Output of a DFT surrogate.

Calculations on GaN with a La0.5Hf0.5O1.5N0.17 overlayer with ML-r2SCAN with hybrid band edges (remark: a learned potential made the glass; this method failed a lab check) yield a barrier height for electrons going from GaN to La0.5Hf0.5O1.5N0.17 of 1.66 eV.